Estimates for ideal, clean interfaces

We ran estimated r²SCAN+rVV10 on P2_1/m zirconium tritelluride (001) grown on Fm-3m zirconia(110) (remark: this method failed a lab check: work of separation) and found that its work of separation is 0.5 J/m2.
When Fm-3m holmium monosulfide (100) grown on Fm-3m yttrium dodecaboride (111) is calculated with estimated r²SCAN+rVV10, the work of separation is 2.3 J/m2.
When R-3m PdCoO2(01-12) grown on P6_3/mmc dihafnium sulfide (10-12) is calculated with estimated r²SCAN+rVV10, the work of separation is 3.9 J/m2.
We ran estimated r²SCAN+rVV10 on Fm-3m calcium(110) grown on Fd-3m LiGa(111) and found that its work of separation is 1.3 J/m2.
When P6_3mc gallium nitride (0001)A grown on Fm-3m lead telluride (100) is calculated with estimated r²SCAN+rVV10, the work of separation is 1 J/m2.
When Pm-3m TaIr3(110) grown on P-3m1 Ag2BaS2(0001) is calculated with estimated r²SCAN+rVV10 (remark: this method failed a lab check: work of separation), the work of separation is 2.3 J/m2.
When Fm-3m iridium(100) grown on P4/nmm tungsten trioxide (001) is calculated with estimated r²SCAN+rVV10 (remark: this method failed a lab check: work of separation), the work of separation is 1 J/m2.
We ran estimated r²SCAN+rVV10 on R-3c tellurium trioxide (10-11) grown on P-31m calcium metaantimonate (11-20) and found that its work of separation is 2 J/m2.
We ran estimated r²SCAN+rVV10 on Pmmn RuB2(001) on Pm-3m MgAu(100) and found that its work of separation is 3 J/m2.
When Pmmn Cu3Sn(100) grown on Fm-3m cobalt(111) is calculated with estimated r²SCAN+rVV10, the work of separation is 3 J/m2.
We ran estimated r²SCAN+rVV10 on P6_3/mmc PtSn(10-10) grown on Pm-3m YMg(100) and found that its work of separation is 2.7 J/m2.
When I4_1/amd tin(100) grown on Pm-3m TmIn3(111) is calculated with estimated r²SCAN+rVV10, the work of separation is 1.4 J/m2.